Estimates from a network trained on simulations for materials that may not exist:

[ML-r2SCAN] CaGd2Mg2Si3O12 (C2/m): high-frequency dielectric constant = 3.26
[ML-HSE06] AgNiGaF6 (silver nickel gallium fluoride) (P-31c), (10-12) surface, from the bulk band edges: valence band maximum below the vacuum level = 7.95 eV